According to ML-r²SCANh, K2NaGaSb2 in Ibam, No. 72 (remark: without LO-TO splitting) has a highest-frequency Γ mode without LO–TO splitting of 212 cm^-1.

According to ML-r²SCAN+U, Mg3MnAl2V2O12 in R3 (remark: without LO-TO splitting) has a highest-frequency Γ mode without LO–TO splitting of 788 cm^-1.

At the ML-r²SCAN+rVV10 level, NaYOsH6 in F-43m (remark: without LO-TO splitting) shows a highest-frequency Γ mode without LO–TO splitting of 2042 cm^-1.

At the ML-r²SCAN+rVV10 level, MnAsSe2I in C2/m, No. 12 (remark: without LO-TO splitting) shows a highest-frequency Γ mode without LO–TO splitting of 248 cm^-1.

At the ML-r²SCAN+rVV10 level, Ba4TeSe3 in Pmmm (remark: without LO-TO splitting) shows a highest-frequency Γ mode without LO–TO splitting of 138 cm^-1.

At the ML-DFT-r2SCAN level, Mg2In2Te5 in P-3m1, No. 164 (remark: without LO-TO splitting) shows a highest-frequency Γ mode without LO–TO splitting of 246 cm^-1.

At the ML-r²SCAN+rVV10 level, AgBiTeSe in P4/nmm, No. 129 (remark: without LO-TO splitting) shows a highest-frequency Γ mode without LO–TO splitting of 156 cm^-1.

At the ML-DFT-r2SCAN level, Tb2O3 (terbium(III) oxide) in C2/c, No. 15 (remark: without LO-TO splitting) shows a highest-frequency Γ mode without LO–TO splitting of 604 cm^-1.

At the ML-r²SCAN+U level, C15H12N4O4 in P-1 (remark: without LO-TO splitting) shows a highest-frequency Γ mode without LO–TO splitting of 3200 cm^-1.

At the ML-r²SCAN+rVV10 level, GaTaO4 (gallium tantalate) in C2/m, No. 12 (remark: without LO-TO splitting) shows a highest-frequency Γ mode without LO–TO splitting of 936 cm^-1.

According to ML-DFT-r2SCAN, Cu2InAlSe2O2 in C2, No. 5 (remark: without LO-TO splitting) has a highest-frequency Γ mode without LO–TO splitting of 668 cm^-1.

At the ML-r²SCAN+rVV10 level, As2F7 in P21/m (remark: without LO-TO splitting) shows a highest-frequency Γ mode without LO–TO splitting of 738 cm^-1.

According to ML-r²SCAN+rVV10, CsLiBrCl in P4/nmm, No. 129 (remark: without LO-TO splitting) has a highest-frequency Γ mode without LO–TO splitting of 367 cm^-1.

At the ML-B3LYP level, Al6Ag2As3PSe4 in P-4m2, No. 115 (remark: without LO-TO splitting) shows a highest-frequency Γ mode without LO–TO splitting of 433 cm^-1.

At the ML-DFT-r2SCAN level, Y3Rh5Si2 in P4/mbm, No. 127 (remark: without LO-TO splitting) shows a highest-frequency Γ mode without LO–TO splitting of 399 cm^-1.

At the ML-r²SCAN+U level, NiFeF4 in Pnc2, No. 30 (remark: without LO-TO splitting) shows a highest-frequency Γ mode without LO–TO splitting of 523 cm^-1.

At the ML-DFT-HSE06 level, Hg2S2O7 in C2 (remark: without LO-TO splitting) shows a highest-frequency Γ mode without LO–TO splitting of 1299 cm^-1.

At the ML-r²SCAN+U level, Ca2FeAlO5 in P21/m (remark: without LO-TO splitting) shows a highest-frequency Γ mode without LO–TO splitting of 811 cm^-1.

According to ML-DFT-r2SCAN, Y3(SeO3)4F in P63 (remark: without LO-TO splitting) has a highest-frequency Γ mode without LO–TO splitting of 884 cm^-1.

At the ML-DFT-r2SCAN level, K4SrCa3Pu12Tl12O48 in Im-3m, No. 229 (remark: without LO-TO splitting) shows a highest-frequency Γ mode without LO–TO splitting of 658 cm^-1.

At the ML-r²SCAN+rVV10 level, Rb2LiPbBr5 in Cmc21, No. 36 (remark: without LO-TO splitting) shows a highest-frequency Γ mode without LO–TO splitting of 331 cm^-1.

At the ML-r²SCAN+U level, BiW7(P2O7)8 in P1, No. 1 (remark: without LO-TO splitting) shows a highest-frequency Γ mode without LO–TO splitting of 1321 cm^-1.

At the ML-DFT-r2SCAN level, C15H10Br2O in P-1 (remark: without LO-TO splitting) shows a highest-frequency Γ mode without LO–TO splitting of 3082 cm^-1.

According to ML-r²SCAN+U, Sr2MnTiO6 in Fm-3m, No. 225 (remark: without LO-TO splitting) has a highest-frequency Γ mode without LO–TO splitting of 814 cm^-1.

According to ML-r²SCANh, LiHoCdP2 in P3m1, No. 156 (remark: without LO-TO splitting) has a highest-frequency Γ mode without LO–TO splitting of 372 cm^-1.

At the ML-DFT-r2SCAN level, PrVO4 in P21/c (remark: without LO-TO splitting) shows a highest-frequency Γ mode without LO–TO splitting of 919 cm^-1.

At the ML-r²SCAN+rVV10 level, HgSiS3 in P63, No. 173 (remark: without LO-TO splitting) shows a highest-frequency Γ mode without LO–TO splitting of 586 cm^-1.

According to ML-DFT-r2SCAN, LiMgPdSn-type MnFeCoSi (remark: without LO-TO splitting) has a highest-frequency Γ mode without LO–TO splitting of 345 cm^-1.

According to ML-r²SCAN+rVV10, MgHf3N in Cmcm, No. 63 (remark: without LO-TO splitting) has a highest-frequency Γ mode without LO–TO splitting of 545 cm^-1.

According to ML-DFT-r2SCAN, Ca6AuN5 in Pmm2, No. 25 (remark: without LO-TO splitting) has a highest-frequency Γ mode without LO–TO splitting of 607 cm^-1.

At the ML-DFT-r2SCAN level, Li3Zn3AsP2 in P4/nmm, No. 129 (remark: without LO-TO splitting) shows a highest-frequency Γ mode without LO–TO splitting of 383 cm^-1.

At the ML-DFT-r2SCAN level, AcInSeS in I-4m2 (remark: without LO-TO splitting) shows a highest-frequency Γ mode without LO–TO splitting of 210 cm^-1.